Predictions of a model fitted to DFT for real and hypothetical materials (not first-principles results).

LaCoRhAl (No. 129) by ML-r2SCAN -> density of states at the Fermi level 0.381 per eV per atom
SrZnSb$_{2}$ (No. 62) by ML-r²SCAN+rVV10 -> absorptive part of the interband relative permittivity at 1 eV 16.2
NpBe12Zn2Co3Si2 (F-43m) by ML-r2SCAN -> √⟨v_F²⟩ 2.72 ×10⁵ m/s
ScHfZn$_{6}$ (No. 38) by ML-r2SCAN -> lowest unscreened intraband plasma energy over electric-field directions 3.98 eV
C$_{14}$H$_{11}$FP$_{2}$OSe (No. 2) by ML-r²SCAN + spin-orbit coupling -> linear-in-k valence-band spin-splitting parameter 0.0000 eV Å
Ba14TePdN5 (C2/m) by ML-r²SCAN+rVV10 -> optical reflectivity R at 633 nm 23.8 %
SrNiGe$_{3}$ (No. 107) by ML-r2SCAN -> lowest unscreened intraband plasma energy over electric-field directions 4.16 eV
CdSnAsSb (I212121) by ML-r²SCAN+rVV10 -> vibrational Helmholtz free energy at 1000 K -489 meV/atom
Sc$_{3}$Al (No. 11) by ML-r2SCAN -> bandwidth of hyperbolic dispersion 0.000 eV
ZrTaTi (No. 139) by ML-r2SCAN -> resistivity × MFP along the best axis 8.2 ×10⁻¹⁶ Ω m²
P-3m1 MgCl2(0001) on P63/mmc Sr(0001) by ML-r²SCAN+rVV10 -> shortest interatomic distance across the interface 3.31 Å
Zr$_{3}$Mg$_{8}$ (No. 166) by ML-r2SCAN -> C12 35 GPa
TaTiNbVP2 (P4/mmm) by ML-r²SCAN+rVV10 -> free-carrier plasma energy without interband screening 3.94 eV
KHoZnTe3 (Cmcm) by ML-r²SCAN+rVV10 and r²SCAN -> polaronic hole mass 0.55 m0
Cs2Li2SiO4 (P-1) by ML-r2SCAN -> c$_{v}$ at 298 K 0.458 J g⁻¹ K⁻¹
Na2ZnTe2 (Ibam), at 300 K by ML-r²SCAN+rVV10 -> κ-weighted median phonon speed 1.53 km s⁻¹
Bi12CeO20 (I23) by ML-r²SCAN shifted to the HSE06 gap -> refractive index at 589 nm 2.42
C$_{11}$H$_{8}$N$_{2}$OPbS (No. 2) by ML-r2SCAN -> r2SCAN band gap without spin-orbit coupling 2.25 eV
Ce4U3WO20 (C2/c) by ML-r2SCAN -> energy separation between the two highest valence bands 0.012 eV
YSc$_{2}$RuSn$_{4}$ (No. 166) by ML-r2SCAN -> ρ 6.81 g/cc
Sr$_{4}$Nb$_{2}$O$_{9}$ (No. 176) by ML-r2SCAN -> T$_{D}$ derived from the average phonon frequency 593 K
C$_{12}$H$_{20}$N$_{2}$O$_{2}$ (No. 15) by ML-r²SCAN+rVV10 shifted to the HSE06 gap -> ideal solar cell efficiency for a 0.5 μm thick absorber with direct absorption only 0.0 %
Ni$_{12}$Si$_{3}$Sb (No. 123) by ML-r2SCAN -> lowest plasmon energy ħω_pl 19.1 eV
NaTl$_{2}$PaSe$_{4}$ (No. 10) by ML-r²SCAN shifted to the HSE06 gap + spin-orbit coupling -> long-wavelength refractive index 2.75
NaAgS$_{2}$O$_{3}$·H$_{2}$O (No. 7) by ML-r2SCAN -> hole density-of-states effective mass 5.3 m0
Mn$_{3}$Ni$_{3}$OP$_{2}$ (No. 189) by ML-r2SCAN -> universal anisotropy factor A$_{U}$ 0.108
Ca$_{3}$AuO (No. 221) by ML-r2SCAN -> mean atomic volume 21.4 Å^3/atom
Li$_{2}$ZnSnTe$_{4}$ (No. 121) by ML-r²SCAN+rVV10 -> predicted volumetric deformation potential of the energy gap 0.36 eV
Al4Ru10Au3 (R32) by ML-r2SCAN -> L* 84.5
GeWO4 (I41md) by ML-r²SCAN+U and HSE06 -> abs(d$_{h}$) 0.38 pC/N
Ni2Ga2O5 (P2221) by ML-r²SCAN+U -> predicted minimum direct band gap 2.49 eV
LiYP$_{2}$O$_{7}$ (No. 4) by ML-r2SCAN -> effective g$_{33}$ along the optimum direction 58 mV m/N